crystal; space group; system; method; remark; result
a-Ga15As20Se37S28; -; -; an ML model of a learned potential; -; ρ 3.86 g/cm3
Hf4Mg4Ti2RhAu3; R-3m; (0001) surface; ML-DFT (r2SCAN); -; electron work function 3.52 eV
chalcopyrite ZnSnSb2(100)/cubic BaO(100) heterojunction; -; -; ML-r²SCAN+rVV10 with HSE06 band edges; -; hole barrier from ZnSnSb2 into BaO 2.22 eV
Na2CdSiO4; I-42m; (001) surface, from the bulk band edges; ML-r²SCAN+U; -; ionization potential (IP) 4.26 eV
1L GeS contacted by NiAl(110); -; -; ML-r²SCAN+rVV10 with HSE06 band edges; this method failed a lab check; n-type Schottky barrier height 1.15 eV
RaBiNbO6; P-31c; (10-12) surface, from the bulk band edges; ML-hybrid DFT (HSE06); -; ionization potential (IP) 7.72 eV
Cu85Zr9La6 metallic glass; -; -; ML-DFT (r2SCAN); "a learned potential made the glass; the modulus is about 15% above a fully relaxed glass's"; tensile modulus 79 GPa
magnesium zinc oxide MgZn3O4; Cm; -; ML-DFT (r2SCAN); -; modulus of rigidity 43.8 GPa
Ca3RhZn2; Pnma; -; ML-DFT (r2SCAN); -; heat of formation -0.34 eV per atom
cerium palladium sulfide CePd4S; P6/mmm; (0001)-oriented surface; ML-RPBE; -; RPBE-calculated sulfur adsorption energy ΔE_S* -1.45 eV
Nb(110) deposited on corundum-type Ga2O3(01−12); -; -; ML-r²SCAN+rVV10; this method failed a lab check; interfacial cleavage energy 2.80 J/m2
CeIrMg21O26Zn2; I4/mmm; -; ML-DFT (r2SCAN); -; bulk modulus B 167 GPa